Estimates from a network trained on simulations for possibly hypothetical materials (not calculations):

Task: estimate the ML-DFT (r2SCAN) result for monoclinic Rb2Ti2O5 in #12.
Answer: lattice contribution to the thermal conductivity at 300 K (directional average, single isotope per element, r2SCAN + BTE) 2.4 W m-1 K-1

Task: estimate the ML-r²SCAN+rVV10 result for tetragonal Cs2Ba2BeGa2GeP6 in #121.
Answer: lattice contribution to the thermal conductivity at 300 K (directional average, single isotope per element, r2SCAN + BTE) 2.1 W m-1 K-1

Task: estimate the ML-r²SCAN+U+rVV10 result for monoclinic RbTi2Cl7 in #13 (calculated at 300 K).
Answer: lattice thermal conductivity without isotope scattering 0.8 W m-1 K-1

Task: estimate the ML-DFT (r2SCAN) result for tetragonal SnRuTaO6 in #102 (calculated at 300 K).
Answer: lattice thermal conductivity without isotope scattering 18 W m-1 K-1

Q: What does ML-r²SCAN+rVV10 give for monoclinic SnV2Br6 in #10 (calculated at 300 K)?
A: The lattice thermal conductivity without isotope scattering is 1.2 W m-1 K-1.

Q: What does ML-r²SCAN+rVV10 give for cubic Cd3ZnTe4 in #215 (calculated at 300 K)?
A: The lattice thermal conductivity without isotope scattering is 4 W m-1 K-1.

Task: estimate the ML-DFT (r2SCAN) result for Cs2NaMnTeO7 in P-1 (at 300 K).
Answer: lattice thermal conductivity without isotope scattering 1.6 W m-1 K-1

Q: What does ML-r²SCAN+rVV10 give for monoclinic PS in #11 (temperature: 300)?
A: The lattice contribution to the thermal conductivity at 300 K (directional average, single isotope per element, r2SCAN + BTE) is 1.8 W m-1 K-1.

Task: estimate the ML-r²SCAN+rVV10 result for rhombohedral Bi6SO12 in #148 (temperature: 300).
Answer: lattice contribution to the thermal conductivity at 300 K (directional average, single isotope per element, r2SCAN + BTE) 1.5 W m-1 K-1

Q: What does ML-r²SCAN+U give for monoclinic La5V2O12 in #5 (calculated at 300 K)?
A: The lattice thermal conductivity without isotope scattering is 4 W m-1 K-1.

Q: What does ML-DFT (r2SCAN) give for orthorhombic KSi2P3 in #36 (temperature: 300)?
A: The lattice contribution to the thermal conductivity at 300 K (directional average, single isotope per element, r2SCAN + BTE) is 4 W m-1 K-1.

Task: estimate the ML-DFT (r2SCAN) result for orthorhombic Be2VN3 in #44 (temperature: 300).
Answer: lattice contribution to the thermal conductivity at 300 K (directional average, single isotope per element, r2SCAN + BTE) 82 W m-1 K-1

Q: What does ML-DFT (r2SCAN) give for monoclinic LaSc7O12 in #15 (calculated at 300 K)?
A: The lattice thermal conductivity without isotope scattering is 4 W m-1 K-1.

Q: What does ML-DFT (r2SCAN) give for hexagonal CaSc4C2Se4S in #194 (calculated at 300 K)?
A: The lattice thermal conductivity without isotope scattering is 4 W m-1 K-1.

Task: estimate the ML-r²SCAN+rVV10 result for Ba2SrGa2As4 in C2/m (at 300 K).
Answer: lattice thermal conductivity without isotope scattering 1.9 W m-1 K-1

Q: What does ML-DFT (r2SCAN) give for La2Al6In6O21 in Pna21 (at 300 K)?
A: The lattice thermal conductivity without isotope scattering is 2.3 W m-1 K-1.

Task: estimate the ML-DFT (r2SCAN) result for orthorhombic Zr3SiO8 in #65 (temperature: 300).
Answer: lattice contribution to the thermal conductivity at 300 K (directional average, single isotope per element, r2SCAN + BTE) 7 W m-1 K-1

Q: What does ML-DFT (r2SCAN) give for triclinic LaUO4Br in #2 (calculated at 300 K)?
A: The lattice thermal conductivity without isotope scattering is 1.9 W m-1 K-1.

Task: estimate the ML-DFT (r2SCAN) result for cubic RbCaF3.
Answer: lattice contribution to the thermal conductivity at 300 K (directional average, single isotope per element, r2SCAN + BTE) 1.9 W m-1 K-1

Q: What does ML-DFT (r2SCAN) give for tetragonal Zn5In2Se8 in #119 (calculated at 300 K)?
A: The lattice thermal conductivity without isotope scattering is 6 W m-1 K-1.

Q: What does ML-DFT (r2SCAN) give for monoclinic Zn2Ge3O8 in #12 (temperature: 300)?
A: The lattice contribution to the thermal conductivity at 300 K (directional average, single isotope per element, r2SCAN + BTE) is 14 W m-1 K-1.

Q: What does ML-r²SCAN+rVV10 give for trigonal Cd10TeSe8S in #150 (temperature: 300)?
A: The lattice contribution to the thermal conductivity at 300 K (directional average, single isotope per element, r2SCAN + BTE) is 2.2 W m-1 K-1.

Q: What does ML-DFT (r2SCAN) give for rhombohedral MgHfF6 in #148 (temperature: 300)?
A: The lattice contribution to the thermal conductivity at 300 K (directional average, single isotope per element, r2SCAN + BTE) is 3.2 W m-1 K-1.

Task: estimate the ML-r²SCAN+rVV10 result for Ni(HGeO3)2 in P21/c (at 300 K).
Answer: lattice thermal conductivity without isotope scattering 8 W m-1 K-1

Task: estimate the ML-DFT (r2SCAN) result for trigonal SrCa2Al6C6 in #164 (temperature: 300).
Answer: lattice contribution to the thermal conductivity at 300 K (directional average, single isotope per element, r2SCAN + BTE) 17 W m-1 K-1

Q: What does ML-r²SCAN+rVV10 give for tetragonal RbInSe2 in #140 (temperature: 300)?
A: The lattice contribution to the thermal conductivity at 300 K (directional average, single isotope per element, r2SCAN + BTE) is 2.1 W m-1 K-1.

Q: What does ML-DFT (r2SCAN) give for triclinic LaHf2Be8P3N14 in #1 (calculated at 300 K)?
A: The lattice thermal conductivity without isotope scattering is 8 W m-1 K-1.

Task: estimate the ML-r²SCAN+U result for monoclinic V3Fe4Ag2Cl4O10 in #7 (calculated at 300 K).
Answer: lattice thermal conductivity without isotope scattering 1.7 W m-1 K-1

Q: What does ML-r²SCAN+rVV10 give for hexagonal W4SeS11 in #187 (calculated at 300 K)?
A: The lattice thermal conductivity without isotope scattering is 59 W m-1 K-1.

Q: What does ML-DFT (r2SCAN) give for cubic La2O3 in #206 (calculated at 300 K)?
A: The lattice thermal conductivity without isotope scattering is 7 W m-1 K-1.

Q: What does ML-DFT (r2SCAN) give for SrCaZr2As4O16 in P-1 (at 300 K)?
A: The lattice thermal conductivity without isotope scattering is 1.2 W m-1 K-1.

Q: What does ML-r²SCAN+rVV10 give for tetragonal CdAl2O4 in #142 (calculated at 300 K)?
A: The lattice thermal conductivity without isotope scattering is 8 W m-1 K-1.